Approximate values from a learned model for real and hypothetical materials.

ML-r2SCAN+rVV10 run on InSnBi in #216 finished: mean linear thermal expansion at 300 K = 13.9 ppm/K
ML-DFT (r2SCAN) run on Ti3Fe4Ga in #123 finished: mean linear thermal expansion at 300 K = 9.8 ppm/K